Machine-learning estimates, not calculations

Calculations on sulfur on the oxygen site complexed with tungsten on the zirconium site (S_{O}–W_{Zr}) in monoclinic zirconia (space group P21/c, monoclinic) with ML-estimated HSE06 hybrid DFT yield a binding energy (isolated defects minus complex) for neutral defects of 0.49 eV. Calculations on fluorine on the oxygen site complexed with tantalum on the aluminum site (F_{O}–Ta_{Al}) in rhombohedral lanthanum aluminate (space group R-3c, rhombohedral) with ML-predicted HSE06 hybrid DFT yield a binding energy (isolated defects minus complex) for EF at midgap of -0.35 eV.